1. CoFe3Rh8O16 in Cm: ML-HSE06, on the structure from r2SCAN+U clamped-ion dielectric permittivity ε(∞) 6.86
2. ScYSe3 in C2: ML-HSE06 clamped-ion dielectric permittivity ε(∞) 7.11
3. Sr2FeGaO5 in Pnma: ML-HSE06 clamped-ion dielectric permittivity ε(∞) 3.78
4. YAlWO6 in P-31c: ML-HSE06 clamped-ion dielectric permittivity ε(∞) 4.01
5. Mg2Fe3N2O9 in P2/c: ML-HSE06 clamped-ion dielectric permittivity ε(∞) 3.41
6. Fe5Ga3Zn4S16 in R32: ML-r²SCAN r2SCAN electronic dielectric constant 7.17
7. Cs3InO6 in Pmmn: ML-r²SCAN r2SCAN electronic dielectric constant 2.84
8. Al3In3Ge2O13 in Fd-3m: ML-r²SCAN clamped-ion dielectric permittivity ε(∞) 3.85
9. GaPSe3S in P-4m2: ML-HSE06 clamped-ion dielectric permittivity ε(∞) 5.66
10. IrSe15O32 in Cm: ML-r²SCAN r2SCAN electronic dielectric constant 4.30
11. LaNbF7 in P-1: ML-r2SCAN and HSE06 clamped-ion dielectric permittivity ε(∞) 2.34
12. GeSi7As6 in C2/m: ML-r2SCAN and r2SCAN+rVV10 clamped-ion dielectric permittivity ε(∞) 9.5